Estimated by a model fitted to DFT

ML-estimated r2SCAN+rVV10 predicts that Ti(0001) with a Ti$_{2}$O$_{3}$(11-20) overlayer has a separation work of 3.5 J/m^2.
ML-estimated r2SCAN+rVV10 predicts that Hf$_{2}$Si(211) with a hexagonal NbN(10-12) overlayer has a separation work of 4.1 J/m^2.
ML-estimated r2SCAN+rVV10 predicts that HfS$_{3}$(001) with a ZrTe$_{2}$(0001) overlayer (remark: this method failed a lab check: work of separation) has a separation work of 0.3 J/m^2.
ML-estimated r2SCAN+rVV10 gives Pnma PtSi(011) on Pnma Ca3AsN(110) (remark: this method failed a lab check: work of separation) a separation work of 1.5 J/m^2.